# Values estimated by a neural network for materials that may not exist

With ML-r2SCAN+rVV10, we obtain for the ScB₂(101̄1) (aluminium diboride structure)–CoAl(110) interface (remark: this method failed a lab check) a work of separation of 3.31 J/m². Calculations on an Al dopant on a Si site (AlSi) in SiSe₂ (silicon diselenide) in #14 with ML-DD-RSH-CAM (remark: further charges may be stable) yield a transition level above valence band (0/-1) of 0.93 eV. Calculations on rhombohedral BaGeF₆(101̄0) on rhombohedral Ga₂O₃(101̄1) with ML-r2SCAN+rVV10 (remark: this method failed a lab check) yield a work of separation of 0.65 J/m². With ML-r2SCAN+rVV10, we obtain for Sm₃GePt₃Pb₂Br₂₁ in #2 a mean electron mass of 1.98 electron masses. With ML-DFT-HSE06, we obtain for Gd₂CoO₄ in #139 an estimated band gap of 2.36 eV. Calculations on Sc vacancy hopping in Sc₃InRu₅Au₅ in #8 (path: the easiest) with ML-r2SCAN on a learned potential's paths yield a migration barrier of 1.63 eV. With ML-DFT-r2SCAN, we obtain for a neutral Cu vacancy (VCu) in La₂CuN₂F₂ in #139 (copper chemical potential at its upper limit) a defect formation energy of 0.56 eV. With ML-r2SCAN+U and HSE06, we obtain for LaMn₂V₂SO₁₁ in #60 a static permittivity of 12.4. Calculations on AlAs(110) covered by NiSi₂ with ML-DFT-r2SCAN yield an interface energy of 1.06 J/m². Calculations on Pnma LaAsTe(100) on P4/mmm Ca3BN3(110) with ML-r2SCAN+rVV10 with HSE06 band edges yield a valence offset (film less substrate) of 0.56 eV. With ML-DFT-r2SCAN, we obtain for non-crystalline Co–W–B (80 at.% Co, 3 at.% W and 17 at.% B) (remark: a learned potential made the glass) a formation energy of 0.07 eV/atom. Calculations on glassy ZrTiNbOx (Zr:Ti:Nb = 48:32:20) with ML-DFT-r2SCAN (remark: a learned potential made the glass) yield a static dielectric constant of 25.4. With ML-DFT-r2SCAN, we obtain for AgCrO2 in R-3m a static permittivity of 9.9. Calculations on C₂₅H₃₄O₃ in #1 with ML-r2SCAN+rVV10 yield a bulk modulus of 11.5 GPa. Calculations on Ba₈Sc₂Nb₄O₁₁ in #164 with ML-DFT-HSE06 yield an estimated band gap of 0.00 eV. Calculations on glassy YScSiOx (Y:Sc:Si = 58:31:11) with ML-DFT-r2SCAN (remark: a learned potential made the glass) yield a static dielectric constant of 17.4. Calculations on HgBiSnO₄ in #2 with ML-DFT-r2SCAN yield a shear modulus of 29.6 GPa. With ML-DFT-HSE06, we obtain for SiNi₇Ge₇Se₂₃ in #12 an electronic permittivity of 8.7. With ML-DFT-HSE06, we obtain for amorphous As20Ga6S65Te9 (remark: a learned potential made the glass) an estimated gap without tail states of 2.11 eV. Calculations on the (1 0 0) surface plane of ZrGa₂Ge₂ in #139 with ML-DFT-r2SCAN yield a work function of 4.33 eV. Calculations on the junction between MgS₁₋ₓTeₓ (x = 0.6875) and MgSe₁₋ₓTeₓ (x = 0.75) grown on GaSb(001) with ML-HSE06+SOC (remark: this method failed a lab check) yield a hole barrier from the first layer into the second of -0.04 eV. Calculations on the (11-20) surface of Y10CrGe3Te14 in P63mc with ML-r2SCAN+rVV10 yield a work function of 4.04 eV. Calculations on the rhombohedral Ba₂BiSbO₆(011̄2)/γ-Bi₂MoO₆(110) interface with ML-r2SCAN+rVV10 with HSE06 band edges yield a valence offset (film less substrate) of 1.61 eV. With ML-DFT-r2SCAN, we obtain for NaSr₃IrO₆ in #167 an estimated band gap of 0.17 eV.